Machine-learning estimates, not calculations

Formula	Method	Remark	Result
LaZn5(11-21) [P6/mmm] covered by divanadium carbide (111) [Pbcn]	estimated r2SCAN+rVV10	-	ideal work of separation (W_sep) 3 J/m2
lithium(111) [Im-3m] covered by molybdenum monoboride (001) [I4_1/amd]	estimated r2SCAN+rVV10	-	ideal work of separation (W_sep) 2.3 J/m2
magnesium tungstate (010) [P2/c] covered by Ca3SnO(110) [Pm-3m]	estimated r2SCAN+rVV10	-	ideal work of separation (W_sep) 0.8 J/m2
calcium hydride chloride (001) [P4/nmm] covered by hafnium disulfide (0001) [P-3m1]	estimated r2SCAN+rVV10	-	ideal work of separation (W_sep) 0.2 J/m2
thallium indium ditelluride (110) [I4/mcm] covered by sodium bromide (100) [Fm-3m]	estimated r2SCAN+rVV10	-	ideal work of separation (W_sep) 0.2 J/m2
MgB9N(10-11) [R-3m] covered by SrPd5(10-10) [P6/mmm]	estimated r2SCAN+rVV10	this method failed a lab check: work of separation	ideal work of separation (W_sep) 3.5 J/m2
ZrW2(110) [Fd-3m] covered by Sb2Te(0001) [P-3m1]	estimated r2SCAN+rVV10	-	ideal work of separation (W_sep) 2.9 J/m2
molybdenum phosphide (10-11) [P-6m2] covered by rhodium silicide (111) [P2_13]	estimated r2SCAN+rVV10	-	ideal work of separation (W_sep) 3.5 J/m2
zirconia(110) [Fm-3m] covered by lithium(100) [Im-3m]	estimated r2SCAN+rVV10	this method failed a lab check: work of separation	ideal work of separation (W_sep) 1.5 J/m2
Ag3Sn(001) [Pmmn] covered by TbZn(100) [Pm-3m]	estimated r2SCAN+rVV10	-	ideal work of separation (W_sep) 2.4 J/m2
LaCu2(0001) [P6/mmm] covered by platinum diselenide (0001) [P-3m1]	estimated r2SCAN+rVV10	-	ideal work of separation (W_sep) 1.7 J/m2
VRh3(110) [Pm-3m] covered by Sb2Te(0001) [P-3m1]	estimated r2SCAN+rVV10	-	ideal work of separation (W_sep) 2.5 J/m2
TaRu(101) [P4/mmm] covered by tin(110) [I4_1/amd]	estimated r2SCAN+rVV10	-	ideal work of separation (W_sep) 2.7 J/m2
NiAl(110) on Sr-ended SrMoO3(001) (cubic perovskite structure)	estimated r2SCAN+rVV10	this method has passed no lab check, and failed one on pairs that react	separation work 1.2 J/m2
terbium arsenate (110) [I4_1/amd] covered by ScAlN2(010) [Pmc2_1] [wurtzite (10-10)]	estimated r2SCAN+rVV10	-	ideal work of separation (W_sep) 2 J/m2
platinum silicide (100) [Pnma] covered by V8N(100) [P4_2/mnm]	estimated r2SCAN+rVV10	-	ideal work of separation (W_sep) 4.5 J/m2
lutetium monosulfide (100) [Fm-3m] covered by molybdenum phosphide (10-11) [P-6m2]	estimated r2SCAN+rVV10	-	ideal work of separation (W_sep) 2.3 J/m2
iron(100) [Im-3m] covered by trinickel diselenide (10-11) [R32]	estimated r2SCAN+rVV10	-	ideal work of separation (W_sep) 2.5 J/m2
PtSn(10-10) [P6_3/mmc] covered by tungsten diboride (0001) [P6_3/mmc]	estimated r2SCAN+rVV10	-	ideal work of separation (W_sep) 3.2 J/m2
copper indium diselenide (110) [I-42d] covered by Co2FeSi(110) [Fm-3m]	estimated r2SCAN+rVV10	this method failed a lab check: work of separation	ideal work of separation (W_sep) 2 J/m2
R-3m PdCoO2(01-15) on Fd-3m LaRh2(111)	estimated r2SCAN+rVV10	-	ideal work of separation (W_sep) 3 J/m2
NaMgAs(001) [P4/nmm] covered by sodium iodide (100) [Fm-3m]	estimated r2SCAN+rVV10	-	ideal work of separation (W_sep) 0.4 J/m2
Ge2As2Te5(0001) [P-3m1] covered by Ba2ZnSb2(011) [Ibam]	estimated r2SCAN+rVV10	-	ideal work of separation (W_sep) 0.5 J/m2
vanadium nitride (100) [Fm-3m] covered by SrMg(110) [Pm-3m]	estimated r2SCAN+rVV10	-	ideal work of separation (W_sep) 1.4 J/m2
Y-terminated aluminium diboride-type yttrium diboride (11−21) with a potassium(110) overlayer	estimated r2SCAN+rVV10	this method has passed no lab check, and failed one on pairs that react	separation work 0.6 J/m2
Hf3Ge(100) [P4_2/n] covered by TbMg(100) [Pm-3m]	estimated r2SCAN+rVV10	-	ideal work of separation (W_sep) 3 J/m2
magnesium silicide (110) [Fm-3m] covered by sodium peroxide (10-10) [P-62m]	estimated r2SCAN+rVV10	-	ideal work of separation (W_sep) 1.4 J/m2
ZrIr3(100) [Pm-3m] covered by TaNi3(010) [Pmmn]	estimated r2SCAN+rVV10	-	ideal work of separation (W_sep) 5.2 J/m2
Pm-3m LuMg(100) on C2/m Ni3Sn4(100)	estimated r2SCAN+rVV10	-	ideal work of separation (W_sep) 3.6 J/m2
FeNi3(100) [Pm-3m] covered by scandium monosilicide (111) [Cmcm]	estimated r2SCAN+rVV10	-	ideal work of separation (W_sep) 3.8 J/m2
Zr5Al3C(0001) [P6_3/mcm] covered by tantalum hemicarbide (0001) [P-3m1]	estimated r2SCAN+rVV10	-	ideal work of separation (W_sep) 4.4 J/m2
rubidium oxide (110) [Fm-3m] covered by copper(111) [Fm-3m]	estimated r2SCAN+rVV10	this method failed a lab check: work of separation	ideal work of separation (W_sep) 0.9 J/m2